Ga$_{0.625}$Al$_{0.375}$Sb/AlSb$_{0.625}$As$_{0.375}$ heterostructure, coherently strained to (001)-oriented AlSb
functional: ML-HSE06 + SOC
remark: this method failed a lab check
valence band offset E$_v$(first layer) − E$_v$(second layer): 0.35 eV

In$_{0.75}$Al$_{0.25}$As$_{0.1875}$P$_{0.8125}$/Hg$_{0.125}$Zn$_{0.25}$Cd$_{0.3125}$Mg$_{0.3125}$Se heterostructure, coherently strained to (001)-oriented In$_{0.5}$Ga$_{0.5}$As
functional: ML-HSE06 + SOC
remark: this method failed a lab check
valence band offset E$_v$(first layer) − E$_v$(second layer): 0.50 eV

In0.625Al0.375P/Al0.25Ga0.75As0.625Sb0.375 on GaP(001)
functional: ML-HSE06 + SOC
remark: this method failed a lab check
valence band offset E$_v$(first layer) − E$_v$(second layer): -1.11 eV

InP$_{0.5625}$As$_{0.4375}$/Zn$_{0.3125}$Hg$_{0.6875}$Te heterostructure, coherently strained to (001)-oriented CdTe
functional: ML-HSE06 + SOC
remark: this method failed a lab check
valence band offset E$_v$(first layer) − E$_v$(second layer): -0.15 eV

Ga$_{0.25}$Al$_{0.75}$Sb/In$_{0.375}$Al$_{0.625}$As$_{0.5625}$P$_{0.4375}$ heterostructure, coherently strained to (001)-oriented GaSb
functional: ML-HSE06 + SOC
remark: this method failed a lab check
valence band offset E$_v$(first layer) − E$_v$(second layer): 0.50 eV

CdSe$_{0.375}$S$_{0.625}$/InP heterostructure, coherently strained to (001)-oriented InAs
functional: ML-HSE06 + SOC
remark: this method failed a lab check
valence band offset E$_v$(first layer) − E$_v$(second layer): -0.67 eV

Ge$_{0.71875}$Si$_{0.28125}$/Ge$_{0.875}$Si$_{0.125}$ heterostructure, coherently strained to (110)-oriented Si
functional: ML-HSE06 + SOC
remark: this method failed a lab check
valence band offset E$_v$(first layer) − E$_v$(second layer): -0.16 eV

InAs/In0.5625Ga0.4375As0.375Sb0.625 on InAs0.625P0.375(001)
functional: ML-HSE06 + SOC
remark: this method failed a lab check
valence band offset E$_v$(first layer) − E$_v$(second layer): -0.55 eV

Ga$_{0.4375}$Al$_{0.5625}$P/Al$_{0.5}$In$_{0.5}$P heterostructure, coherently strained to (001)-oriented GaAs
functional: ML-HSE06 + SOC
remark: this method failed a lab check
valence band offset E$_v$(first layer) − E$_v$(second layer): 0.14 eV

In$_{0.1875}$Al$_{0.8125}$As$_{0.8125}$Sb$_{0.1875}$/MgS heterostructure, coherently strained to (001)-oriented Hg$_{0.5}$Zn$_{0.5}$S
functional: ML-HSE06 + SOC
remark: this method failed a lab check
valence band offset E$_v$(first layer) − E$_v$(second layer): 2.54 eV

AlAs0.5Sb0.5/InAs0.25P0.75 on InAs(001)
functional: ML-HSE06 + SOC
remark: this method failed a lab check
valence band offset E$_v$(first layer) − E$_v$(second layer): 0.21 eV

In0.8125Ga0.1875P/In0.4375Al0.25Ga0.3125As0.4375Sb0.5625 on InP(001)
functional: ML-HSE06 + SOC
remark: this method failed a lab check
valence band offset E$_v$(first layer) − E$_v$(second layer): -0.88 eV

In$_{0.1875}$Al$_{0.0625}$Ga$_{0.75}$As/Ga$_{0.0625}$Al$_{0.9375}$As heterostructure, coherently strained to (110)-oriented GaAs$_{0.875}$P$_{0.125}$
functional: ML-HSE06 + SOC
remark: this method failed a lab check
valence band offset E$_v$(first layer) − E$_v$(second layer): 0.61 eV

In$_{0.5}$Al$_{0.4375}$Ga$_{0.0625}$P/MgS heterostructure, coherently strained to (001)-oriented Al$_{0.3125}$Ga$_{0.6875}$P
functional: ML-HSE06 + SOC
remark: this method failed a lab check
valence band offset E$_v$(first layer) − E$_v$(second layer): 1.98 eV

AlP$_{0.4375}$As$_{0.5625}$/GaP$_{0.625}$As$_{0.375}$ heterostructure, coherently strained to (001)-oriented In$_{0.8125}$Ga$_{0.1875}$P
functional: ML-HSE06 + SOC
remark: this method failed a lab check
valence band offset E$_v$(first layer) − E$_v$(second layer): -0.53 eV

Al$_{0.5625}$Ga$_{0.4375}$As$_{0.0625}$Sb$_{0.9375}$/In$_{0.8125}$Ga$_{0.1875}$As$_{0.3125}$P$_{0.6875}$ heterostructure, coherently strained to (110)-oriented GaSb
functional: ML-HSE06 + SOC
remark: this method failed a lab check
valence band offset E$_v$(first layer) − E$_v$(second layer): 0.44 eV

Zn0.6875Cd0.3125Se/Hg0.6875Zn0.3125S0.75Se0.25 on Zn0.875Cd0.125Se(001)
functional: ML-HSE06 + SOC
remark: this method failed a lab check
valence band offset E$_v$(first layer) − E$_v$(second layer): -0.02 eV

Al$_{0.125}$In$_{0.875}$P/Al$_{0.25}$Ga$_{0.75}$As$_{0.5}$Sb$_{0.5}$ heterostructure, coherently strained to (001)-oriented InP
functional: ML-HSE06 + SOC
remark: this method failed a lab check
valence band offset E$_v$(first layer) − E$_v$(second layer): -0.75 eV

GaP/AlSb$_{0.25}$P$_{0.75}$ heterostructure, coherently strained to (001)-oriented GaAs$_{0.9375}$Sb$_{0.0625}$
functional: ML-HSE06 + SOC
remark: this method failed a lab check
valence band offset E$_v$(first layer) − E$_v$(second layer): 0.09 eV

In$_{0.5}$Al$_{0.4375}$Ga$_{0.0625}$P/Ga$_{0.75}$Al$_{0.25}$P heterostructure, coherently strained to (001)-oriented GaAs
functional: ML-HSE06 + SOC
remark: this method failed a lab check
valence band offset E$_v$(first layer) − E$_v$(second layer): -0.29 eV

Ge$_{0.90625}$Si$_{0.09375}$/Sn$_{0.03125}$Si$_{0.96875}$ heterostructure, coherently strained to (001)-oriented AlAs$_{0.25}$P$_{0.75}$
functional: ML-HSE06 + SOC
remark: this method failed a lab check
valence band offset E$_v$(first layer) − E$_v$(second layer): 0.78 eV

InAs/InAs0.4375P0.5625 on In0.875Al0.125As(001)
functional: ML-HSE06 + SOC
remark: this method failed a lab check
valence band offset E$_v$(first layer) − E$_v$(second layer): 0.22 eV

In0.5625Ga0.4375As/AlSb on In0.75Al0.25P(001)
functional: ML-HSE06 + SOC
remark: this method failed a lab check
valence band offset E$_v$(first layer) − E$_v$(second layer): -0.47 eV

AlSb$_{0.5625}$P$_{0.4375}$/In$_{0.625}$Al$_{0.375}$As$_{0.875}$P$_{0.125}$ heterostructure, coherently strained to (001)-oriented AlAs
functional: ML-HSE06 + SOC
remark: this method failed a lab check
valence band offset E$_v$(first layer) − E$_v$(second layer): 0.22 eV

GaAs/In0.1875Ga0.8125P on GaAs0.75P0.25(110)
functional: ML-HSE06 + SOC
remark: this method failed a lab check
valence band offset E$_v$(first layer) − E$_v$(second layer): 0.50 eV

In$_{0.1875}$Ga$_{0.8125}$As$_{0.75}$P$_{0.25}$/GaP$_{0.1875}$As$_{0.8125}$ heterostructure, coherently strained to (001)-oriented AlSb
functional: ML-HSE06 + SOC
remark: this method failed a lab check
valence band offset E$_v$(first layer) − E$_v$(second layer): -0.06 eV

Al$_{0.1875}$In$_{0.8125}$Sb/In$_{0.5625}$Al$_{0.3125}$Ga$_{0.125}$Sb heterostructure, coherently strained to (110)-oriented CdSe$_{0.3125}$Te$_{0.6875}$
functional: ML-HSE06 + SOC
remark: this method failed a lab check
valence band offset E$_v$(first layer) − E$_v$(second layer): 0.12 eV

Al0.5Ga0.5As0.4375Sb0.5625/In0.3125Al0.6875As on InP(001)
functional: ML-HSE06 + SOC
remark: this method failed a lab check
valence band offset E$_v$(first layer) − E$_v$(second layer): 0.57 eV

CdSe$_{0.0625}$S$_{0.9375}$/CdSe heterostructure, coherently strained to (110)-oriented GaAs
functional: ML-HSE06 + SOC
remark: this method failed a lab check
valence band offset E$_v$(first layer) − E$_v$(second layer): -0.69 eV

GaAs0.75P0.25/In0.25Al0.6875Ga0.0625P on GaAs(110)
functional: ML-HSE06 + SOC
remark: this method failed a lab check
valence band offset E$_v$(first layer) − E$_v$(second layer): 0.72 eV

ZnTe/AlSb$_{0.875}$As$_{0.125}$ heterostructure, coherently strained to (001)-oriented InAs
functional: ML-HSE06 + SOC
remark: this method failed a lab check
valence band offset E$_v$(first layer) − E$_v$(second layer): -0.31 eV

In$_{0.875}$Al$_{0.0625}$Ga$_{0.0625}$Sb/Al$_{0.5625}$In$_{0.4375}$Sb heterostructure, coherently strained to (110)-oriented InSb
functional: ML-HSE06 + SOC
remark: this method failed a lab check
valence band offset E$_v$(first layer) − E$_v$(second layer): 0.11 eV